Machine-learning estimates for real and hypothetical materials (not first-principles results)

crystal & symmetry & theory & Poisson's ratio \\
\hline
Ga$_9$Pt$_2$Yb$_3$ & Immm & ML-DFT (r2SCAN) & 0.245 \\